Predictions of a model fitted to DFT for real and hypothetical materials

Calculations on ZrScF6 (P3m1) with ML-r²SCAN yield an electron effective mass in the ab plane of 4.1 m₀. Calculations on YNb3(PO4)6 (R3) with ML-r²SCAN yield a linear pressure coefficient of Eg of 41 meV/GPa. With ML-r²SCAN, we obtain for HfGa8Ag7Pt6 (P4/nmm) a real permittivity ε′ at 633 nm of -10.5. Calculations on a neutral Y vacancy in Cu2Y5In9 (P4/nmm) (Y-rich) with ML-r²SCAN yield an unrelaxed defect formation energy of 2.40 eV. Calculations on fluorine on the sulfur site (FS) in ZrS2 (P-3m1) with ML-r²SCAN+rVV10 with HSE06 band edges (remark: further charges may be stable) yield a donor ionization energy (0/+1) of 0.00 eV. With ML-r²SCAN+rVV10 with HSE06 band edges, we obtain for the tetragonal V3B2(100)/orthorhombic Cd2GeAs4(001) interface (remark: this method failed a lab check) a Schottky barrier height for holes of 0.26 eV. With ML-r²SCAN+rVV10, we obtain for CaP (P-62m) a vibrational free energy at 1000 K of -323 meV per atom. With ML-r²SCAN, we obtain for PdNiSi3 (P21/m) a dip reflectivity R_dip of 46.8 %. With ML-HSE, we obtain for Cs3Rb3As2O8 (P21) an electronic polarisability of 27.9 Å³ per formula unit. With ML-r²SCAN+rVV10, we obtain for MgTiSi2Se6 (P1) a density of 4.19 g/cm^3. Calculations on Sr3Co4Ru2C6 (P4mm) with ML-r²SCAN yield an intensity reflection coefficient at 550 nm of 43.3 %. With ML-r²SCAN+U, we obtain for TiVF4 (C2/c) an energy separation to the next conduction band of the same spin of 0.04 eV.